Machine-learning estimates for possibly hypothetical materials (not simulated directly):

| crystal | space group | case | method | remark | result |
|---|---|---|---|---|---|
| K3NbAl2Te3S3 | P6_3/mmc | - | ML-r²SCAN+rVV10 | - | E_f -1.14 eV per atom |
| R-3m KNdS2(0001) on I41/a HfGeO4(001) | - | - | ML-r²SCAN+rVV10 | this method failed a lab check | interface separation energy 0.20 J/m^2 |
| Sr4Ce3PaN8 | P-4m2 | - | ML-DFT-r2SCAN | - | predicted Eg 0.00 eV |
| amorphous (SnO2)0.72(MgO)0.17(SiO2)0.11 | - | - | ML-r²SCAN+rVV10 | a learned potential made the glass | mass per unit volume 5.72 g/cm^3 |
| Zr3V/a-SiO2 | - | - | ML-DFT-r2SCAN | a learned potential made the glass; this method failed a lab check | effective gate work function φm,eff 3.61 eV |
| TiMgSi5 | P4/mmm | - | ML-DFT-r2SCAN | - | electrical resistivity at 300 K 22.7 μΩ·cm |
| SrScCuPt | Amm2 | - | ML-DFT-r2SCAN | - | free-carrier plasma frequency 3.71 eV |
| C26H16F8P2 | P-1 | - | ML-r²SCAN+rVV10 | - | CBM effective mass 4.2 m0 |
| CaFe2O4 | Cmcm | interstitial Ca, in the growth that favours it most | ML-r²SCAN with HSE06 band edges | further charges may be stable | energy of defect formation with the Fermi level at the gap centre 3.96 eV |
| HfB2/F-terminated diamond(110) contact | - | - | ML-r²SCAN with HSE06 band edges | this method failed a lab check | n-type SBH 1.10 eV |
| elpasolite Rb2KBiF6 | - | - | ML-DFT-r2SCAN | - | predicted Eg 5.26 eV |
| HfMnZn | P-62m | - | ML-DFT-r2SCAN | - | E_f -0.18 eV per atom |
| GdPd2Al | P6_3/mmc | (11-24) facet | ML-DFT-r2SCAN | - | surface energy per unit area 1.37 J/m^2 |
| (Ta,La)Ox-inserted amorphous SiO2/HfO2 (inserted cations: 75% Ta, 25% La) | - | - | ML-DFT-r2SCAN | a learned potential made the glass; this method failed a lab check; the HfO2 is largely crystalline | ΔVT -0.264 V |
| Pu2Ge3Sb2Te2As2 | R3 | - | ML-r²SCAN+rVV10 | without LO-TO splitting | top zone-centre optical mode 211 1/cm |
| In5As4P | I2_12_12_1 | - | ML-DFT-r2SCAN | - | effective hole mass 0.45 m0 |